At the ML-HSE06 level, a-Al0.74Mg0.19Si0.07O1.44 (remark: a learned potential made the glass) shows an estimated gap with tail states of 5.07 eV. According to ML-HSE06 + spin-orbit coupling, the interface of InAsP (P content 6.25%) with InP, coherently strained to (001)-oriented GaSb (remark: this method failed a lab check) has an electron barrier from the first layer into the second of 0.44 eV.